Predictions of a model fitted to DFT for possibly hypothetical materials (not first-principles results):

(0001) HfGe₂ surface [P3̄m1] | ML-DFT-r2SCAN | E_vac − E_F: 4.93 eV
(100) BaLaHoTe₄ surface [Pnma] | ML-DFT-r2SCAN (remark: 4f levels left out) | ionization potential (IP): 4.57 eV
amorphous tungsten-germanium-arsenic-selenium (19 at.% W, 33 at.% Ge, 34 at.% As and 14 at.% Se) | ML-r²SCAN+rVV10 (remark: a learned potential made the glass) | ΔE_f: 0.03 eV atom⁻¹
Er contact to ZnO(0001) | ML-r²SCAN with HSE06 band edges (remark: this method failed a lab check; 4f levels left out) | φ_Bn: 0.12 eV